Estimates, from a fitted model

For each compound: ML-estimated formation enthalpy [eV per atom]; ML-estimated bulk modulus [gigapascals]; ML-estimated volume per atom [Å³]; ML-estimated elastic modulus E [GPa]
Tm2S7: -1.40 48.0 21.2 64
HfF2: -3.06 101 12.95 120
FeRbBr4: -1.17 11.7 33.9 14
MoWO6: -2.06 71 13.76 130
FePO3: -2.12 89 11.43 110
MnRbS4: -0.82 18.1 26.3 24
SbSe: -0.23 39.8 27.4 46
Rb2TeO4 (rubidium tellurate): -1.64 32.9 19.49 38
Hf0.2Zr0.8C0.91: -1.08 222 13.24 400
HfAl2.87Zn0.13 (Pm-3m): -0.40 108 17.08 180
Zn7N3 (P6322): 0.02 110 12.91 130
ErIO: -2.99 41.5 23.4 61
La4N2O3: -2.82 102 17.68 120
SrCe0.86Y0.14O2.975: -3.53 112 15.55 150
Tl2SeBr6: -0.54 19.3 31.3 22
Sn4Mn (Aea2, #41): -0.06 57 23.0 80
ZnNb2Ca3O9: -3.03 146 12.11 170
Zr0.96Sc0.04Au: -0.59 139 19.57 140
ZrF2 (zirconium difluoride): -3.28 85 13.06 110
TaNa2F7: -3.30 28.9 13.68 39
N15Bi4: 0.72 40.2 14.59 67
TiZn2.53Si0.47: -0.37 111 14.85 180
Fe2.45Rh0.15Bi0.21O4: -1.63 188 10.57 180
Ag4IrO4: -0.43 91 14.13 46